Machine-learning estimates, not calculations

Q: What does ML-estimated r²SCAN+rVV10 give for Cr3Si(100) [Pm-3n] on MgPd(110) [Pm-3m]?
A: The work of separation is 3.01 J/m².

Q: What does ML-estimated r²SCAN+rVV10 give for Re(0001)/MoC(10−11) (tungsten carbide type) (remark: this method has passed no lab check, and failed one on pairs that react)?
A: The work of separation is 4.89 J/m².

Task: estimate the ML-estimated r²SCAN+rVV10 result for Fm-3m ErSb(100) on Pm-3m LuPd(100).
Answer: work of separation 2.04 J/m²

Q: What does ML-estimated r²SCAN+rVV10 give for HoHg(110) [Pm-3m] on ZrAl3(001) [I4/mmm]?
A: The work of separation is 2.34 J/m².

Q: What does ML-estimated r²SCAN+rVV10 give for La4Ti3O12(0001) [R-3] on CoAl2O4(111) [Fd-3m]?
A: The work of separation is 1.34 J/m².

Task: estimate the ML-estimated r²SCAN+rVV10 result for P4/mmm NbIr(101) on P6/mmm BaAg5(11-21).
Answer: work of separation 2.33 J/m²

Q: What does ML-estimated r²SCAN+rVV10 give for FeNi(100) [P4/mmm] on PtSe2(0001) [P-3m1]?
A: The work of separation is 1.66 J/m².

Q: What does ML-estimated r²SCAN+rVV10 give for Tm(0001) [P63/mmc] on Pt2Ge3(100) [Pnma]?
A: The work of separation is 4.01 J/m².

Q: What does ML-estimated r²SCAN+rVV10 give for PtSi(011) [Pnma] on Ba2ZnBi2(011) [Ibam] (remark: this method failed a lab check: work of separation)?
A: The work of separation is 1.35 J/m².

Q: What does ML-estimated r²SCAN+rVV10 give for LiTl(110) [Pm-3m] on PdCoO2(01-12) [R-3m]?
A: The work of separation is 1.98 J/m².

Q: What does ML-estimated r²SCAN+rVV10 give for CoSi2(110) [Fm-3m] on CoF2(110) [P42/mnm] (remark: this method failed a lab check: work of separation)?
A: The work of separation is 1.21 J/m².

Task: estimate the ML-estimated r²SCAN+rVV10 result for GaAs(111)A [F-43m] on MgAl2Se4(0001) [R-3m].
Answer: work of separation 0.33 J/m²

Q: What does ML-estimated r²SCAN+rVV10 give for MgTe2(100) [Pa-3] on BaBr2(100) [Pnma]?
A: The work of separation is 0.53 J/m².

Q: What does ML-estimated r²SCAN+rVV10 give for NaHoS2(10-11) [R-3m] on RbLuS2(0001) [R-3m]?
A: The work of separation is 0.5 J/m².

Q: What does ML-estimated r²SCAN+rVV10 give for Pd(111) [Fm-3m] on BaGeF6(10-10) [R-3m] (remark: this method failed a lab check: work of separation)?
A: The work of separation is 0.35 J/m².

Q: What does ML-estimated r²SCAN+rVV10 give for Ru(0001) [P63/mmc] on ZnS(110) [F-43m] (remark: this method failed a lab check: work of separation)?
A: The work of separation is 1.86 J/m².

Q: What does ML-estimated r²SCAN+rVV10 give for RbAu(110) [Pm-3m] on InVO4(010) [Cmcm]?
A: The work of separation is 0.81 J/m².

Q: What does ML-estimated r²SCAN+rVV10 give for Pm-3m PaIr3(111) on Fm-3m CaS(100) (remark: this method failed a lab check: work of separation)?
A: The work of separation is 1.35 J/m².

Task: estimate the ML-estimated r²SCAN+rVV10 result for Ti3AlC2(0001) [P63/mmc] on MgF2(101) [P42/mnm] (remark: this method failed a lab check: work of separation).
Answer: work of separation 1.38 J/m²

Q: What does ML-estimated r²SCAN+rVV10 give for Pd3Sn(111) [Pm-3m] on CuAu3(110) [Pm-3m]?
A: The work of separation is 2.44 J/m².

Q: What does ML-estimated r²SCAN+rVV10 give for Co2Al9(101) [P21/c] on Ta3AlC2(0001) [P63/mmc]?
A: The work of separation is 4.47 J/m².

Q: What does ML-estimated r²SCAN+rVV10 give for Ta3Al2C(110) [P4132] on Zr5Te6(11-20) [P-3m1]?
A: The work of separation is 2.51 J/m².

Q: What does ML-estimated r²SCAN+rVV10 give for TaIr3(100) [Pm-3m] on Ag(111) [Fm-3m]?
A: The work of separation is 3.4 J/m².

Task: estimate the ML-estimated r²SCAN+rVV10 result for ZrGe2(010) [Cmcm] on HgF2(100) [Fm-3m] (remark: this method failed a lab check: work of separation).
Answer: work of separation 3.91 J/m²